Compound	Space group	Functional	Result
V2Pd8Sb	C2/m	ML-DFT (r2SCAN)	plasma frequency ωp 2.22 eV
triclinic ordered Nb₃W₂Se₇.₅S₂.₅	P-1, No. 2	ML-r²SCAN+rVV10	plasma frequency ωp 1.14 eV
hexagonal Sc₇HfB₁₆	P6/mmm, No. 191	ML-DFT (r2SCAN)	plasma frequency ωp 4.54 eV
hexagonal Rh₂Zn₆Si₃	P-62m, No. 189	ML-DFT (r2SCAN)	plasma frequency ωp 4.33 eV
monoclinic AgSn₂Sb₂	C2/m, No. 12	ML-r²SCAN+rVV10	plasma frequency ωp 5.61 eV
tetragonal Ca₈InSi₈Ge₁₂Au₃	P4mm, No. 99	ML-DFT (r2SCAN)	plasma frequency ωp 3.96 eV
hexagonal CrB₂	P6/mmm, No. 191	ML-DFT (r2SCAN)	ħω_p (r²SCAN) 3.97 eV
monoclinic Y₂Pt₃Li₉	C2/c, No. 15	ML-DFT (r2SCAN)	plasma frequency ωp 3.00 eV
monoclinic Ba₂ZnHfO₆	C2/m, No. 12	ML-DFT (r2SCAN)	plasma frequency ωp 2.36 eV
Li9Ca3Mg3Ta2Si4Ge12	P-6m2	ML-DFT (r2SCAN)	plasma frequency ωp 2.75 eV
MgRu5Si4	P4/mmm	ML-DFT (r2SCAN)	plasma frequency ωp 5.80 eV
monoclinic Sr₈YMgGa₈Ag₄	C2/m, No. 12	ML-DFT (r2SCAN)	plasma frequency ωp 2.44 eV